Formula & Space group & Theory & Estimated band gap [eV] \\
\hline
AlGe$_{2}$Bi$_{3}$O$_{10}$ & No. 58 & ML-DFT-HSE06 & 3.74 \\
HgZnAs$_{4}$ & No. 7 & ML-DFT-HSE06 & 1.19 \\
Sr$_{2}$Cu$_{4}$Ag$_{4}$Te$_{7}$ & No. 156 & ML-DFT-HSE06 & 0.00 \\
CuGe$_{2}$O$_{5}$ & No. 60 & ML-PBE0 & 4.91 \\
Sr$_{3}$SbN & No. 194 & ML-GW (G0W0@r2SCAN) & 1.78 \\
Ag3B6O10I & Fddd & ML-DFT-HSE06 & 4.01 \\
La$_{8}$Be$_{3}$ZnSe$_{16}$ & No. 1 & ML-DFT-HSE06 & 2.17 \\
CaRu$_{2}$O$_{6}$ & No. 62 & ML-DFT-HSE06 & 1.59 \\
GaSi$_{2}$Sb & No. 111 & ML-DFT-HSE06 & 0.48 \\
RbIr$_{2}$O$_{6}$ & No. 227 & ML-DFT-HSE06 & 0.00 \\
defect chalcopyrite MnGa$_{2}$S$_{4}$ & - & ML-DD-r2SCANH with spin-orbit coupling & 4.06 \\
Au$_{2}$AlTe$_{3}$ & No. 9 & ML-DFT-HSE06 & 0.00 \\